Calculated results with some random noise added

approximate HSE06 predicts that O at an interstitial site next to the F_O substitutional defect in HfO2 (space group Pca21) (remark: the host may rearrange around F_O–O_i(+2); the host may rearrange around F_O–O_i(+1)) has a +2/+1 ionization level above the VBM of 0.41 eV. approximate HSE06 gives Mg at a site normally held by Si immediately neighbouring the S_O substitutional defect in α-quartz SiO2 a ε(-1/-2) referenced to the valence band edge of 3.64 eV. approximate HSE06 gives a nearest-neighbor pair of a Cl interstitial and C at a Si site in silicon (remark: the host may rearrange around C_Si–Cl_i(0)) a transition level for 0/-1 relative to the VBM of 0.82 eV.